Calculated results with some random noise added

According to approximate DFT-r2SCAN, v_O-mediated S_O diffusion in strontium titanate (SrTiO3) in No. 140 (tetragonal, 2+ charge state) has a migration barrier (in all three dimensions) of 0.68 eV.
At the approximate DFT-r2SCAN level, Sn migration by the interstitial mechanism in Sc2O3 in Ia-3 (bixbyite, charge 0) shows a migration barrier (in all three dimensions) of 2.31 eV.
At the approximate DFT-HSE06 level, C migration by the interstitial mechanism in GeO2 in P42/mnm (rutile, charge +2) shows a migration barrier (in all three dimensions) of 3.22 eV.
At the approximate DFT-r2SCAN level, Au migration by the interstitial mechanism in TiO2 in P42/mnm (rutile, charge +3) (remark: The test that the top is a first-order saddle didn't settle) shows a migration barrier (along [0 0 1]) of 1.24 eV.